Machine-learning estimates, not calculations

Task: estimate the surrogate r²SCAN+rVV10 result for Y2BiO2 (001)/Al (110).
Answer: work of separation (WoS) 2 J m-2

Q: What does surrogate r²SCAN+rVV10 give for ZrSi (010)/GeAsSe (001) (remark: this method failed a lab check: work of separation)?
A: The work of separation (WoS) is 0.8 J m-2.

Task: estimate the surrogate r²SCAN+rVV10 result for Th (111)/Ir (110).
Answer: work of separation (WoS) 5.4 J m-2

Task: estimate the surrogate r²SCAN+rVV10 result for Fm-3m ThN(100) on P63/mmc Be(0001).
Answer: work of separation (WoS) 2.3 J m-2

Task: estimate the surrogate r²SCAN+rVV10 result for Ba(110) on TaN-ended Ta2N(11−21) (ε-Fe2N structure) (remark: this method has passed no lab check, and failed one on pairs that react).
Answer: interfacial cleavage energy 1.7 J m-2

Q: What does surrogate r²SCAN+rVV10 give for NaTaO3 (001) covered by Nb (110) (remark: this method failed a lab check: a work of adhesion's change between two substrates)?
A: The interfacial cleavage energy is 1.9 J m-2.

Task: estimate the surrogate r²SCAN+rVV10 result for Mo3B2 (100)/TaNi2 (001).
Answer: work of separation (WoS) 5.4 J m-2

Task: estimate the surrogate r²SCAN+rVV10 result for TiGa3 (001)/PtCoO2 (0001).
Answer: work of separation (WoS) 5.8 J m-2

Task: estimate the surrogate r²SCAN+rVV10 result for Au (111)/Ti3Ge (110).
Answer: work of separation (WoS) 3.1 J m-2

Task: estimate the surrogate r²SCAN+rVV10 result for BaAl2O4 (10-10)/B6O (0001).
Answer: work of separation (WoS) 2 J m-2

Q: What does surrogate r²SCAN+rVV10 give for Nb5Si3 (101)/InGaN2 (010) [wurtzite (10-10)] (remark: this method failed a lab check: work of separation)?
A: The work of separation (WoS) is 3.1 J m-2.

Task: estimate the surrogate r²SCAN+rVV10 result for Ca2AsI (10-14)/cubic C (110).
Answer: work of separation (WoS) 1.3 J m-2

Task: estimate the surrogate r²SCAN+rVV10 result for 6H SiC (0001)B/NiCl2 (0001).
Answer: work of separation (WoS) 0.5 J m-2

Q: What does surrogate r²SCAN+rVV10 give for LiZn (111)/KLaS2 (0001) (remark: this method failed a lab check: work of separation)?
A: The work of separation (WoS) is 0.8 J m-2.

Task: estimate the surrogate r²SCAN+rVV10 result for Pnma Sr3GeO(100) on P-4m2 InGaP2(100) [zincblende (110)].
Answer: work of separation (WoS) 1.2 J m-2

Task: estimate the surrogate r²SCAN+rVV10 result for YGa2 (11-20)/Nb4N5 (100).
Answer: work of separation (WoS) 2.5 J m-2

Task: estimate the surrogate r²SCAN+rVV10 result for P63/mmc Ru(10-10) on I4/mmm Pa(101).
Answer: work of separation (WoS) 5.9 J m-2

Q: What does surrogate r²SCAN+rVV10 give for Ni3Si (100)/NiB (110)?
A: The work of separation (WoS) is 4.3 J m-2.

Q: What does surrogate r²SCAN+rVV10 give for VNi3 (112)/RuB2 (110)?
A: The work of separation (WoS) is 4.7 J m-2.

Task: estimate the surrogate r²SCAN+rVV10 result for Mg2Si (111)/BaHBr (001).
Answer: work of separation (WoS) 0.2 J m-2

Q: What does surrogate r²SCAN+rVV10 give for R-3m HgIn(11-20) on F-43m ScPtSb(110) (remark: this method failed a lab check: work of separation)?
A: The work of separation (WoS) is 1.5 J m-2.

Q: What does surrogate r²SCAN+rVV10 give for Pd3Te2 (021)/CaF2 (111) (remark: this method failed a lab check: work of separation)?
A: The work of separation (WoS) is 0.4 J m-2.

Task: estimate the surrogate r²SCAN+rVV10 result for Sr (0001)/Cr2AlC (10-10).
Answer: work of separation (WoS) 1.6 J m-2

Q: What does surrogate r²SCAN+rVV10 give for t-HfO2 (001)/Rb2PtCl6 (100)?
A: The work of separation (WoS) is 0.2 J m-2.

Q: What does surrogate r²SCAN+rVV10 give for MgBr2 (0001)/Ga3PO7 (11-20)?
A: The work of separation (WoS) is 0.3 J m-2.

Q: What does surrogate r²SCAN+rVV10 give for MgCO3 (10−14) covered by Os (0001) (remark: this method failed a lab check: a work of adhesion's change between two substrates)?
A: The interfacial cleavage energy is 0.7 J m-2.

Task: estimate the surrogate r²SCAN+rVV10 result for MoC (10-11)/MgB4 (100) (remark: this method failed a lab check: work of separation).
Answer: work of separation (WoS) 3.1 J m-2

Q: What does surrogate r²SCAN+rVV10 give for ErSb (100)/Cr2AlC (10-10)?
A: The work of separation (WoS) is 1.3 J m-2.

Task: estimate the surrogate r²SCAN+rVV10 result for PbS (110)/CdSnP2 (110).
Answer: work of separation (WoS) 1 J m-2

Q: What does surrogate r²SCAN+rVV10 give for PaAs (100)/Sr2Ru3O10 (10-1)?
A: The work of separation (WoS) is 5 J m-2.

Q: What does surrogate r²SCAN+rVV10 give for Pt3Si (110)/rhombohedral LaAlO3 (0001) (remark: this method failed a lab check: work of separation)?
A: The work of separation (WoS) is 1.5 J m-2.

Q: What does surrogate r²SCAN+rVV10 give for Hf(0001) on HfN(001) (rock salt structure) (remark: this method has passed no lab check, and failed one on pairs that react)?
A: The interfacial cleavage energy is 3 J m-2.